Estimates for ideal, clean interfaces

Fm-3m CaSe(100) on F-43m SiC(110) by ML-predicted r2SCAN+rVV10 → ideal work of separation (W_sep) 0.58 J m-2
Pm-3m YPt3(111)/R-3 magnesium titanate (0001) by ML-predicted r2SCAN+rVV10 (remark: this method failed a lab check: work of separation) → ideal work of separation (W_sep) 1.33 J m-2